According to ML-DFT (r2SCAN), carbon in nickel at 600 K has a GB segregation free energy of -0.81 eV.
At the ML-DFT (r2SCAN) level, zirconium in ruthenium at 900 K shows a GB segregation free energy of -0.60 eV.
According to ML-DFT (r2SCAN), molybdenum in rhodium at 550 K has a GB segregation free energy of -0.17 eV.
According to ML-DFT (r2SCAN), sulfur in rhodium at 450 K has a GB segregation free energy of -1.60 eV.
According to ML-DFT (r2SCAN), gold in titanium at 800 K has a GB segregation free energy of -0.33 eV.
At the ML-DFT (r2SCAN) level, Rh in Cu at 850 K shows a GB segregation free energy of -0.13 eV.
According to ML-DFT (r2SCAN), technetium in silver at 500 K has a GB segregation free energy of -0.04 eV.
According to ML-DFT (r2SCAN), P in Cu at 500 K has a GB segregation free energy of -0.88 eV.
At the ML-DFT (r2SCAN) level, chromium in iridium at 550 K shows a GB segregation free energy of -0.12 eV.
According to ML-DFT (r2SCAN), technetium in silver at 800 K has a GB segregation free energy of -0.03 eV.
At the ML-DFT (r2SCAN) level, platinum in cobalt at 500 K shows a GB segregation free energy of -0.31 eV.
According to ML-DFT (r2SCAN), thallium in copper at 400 K has a GB segregation free energy of -0.77 eV.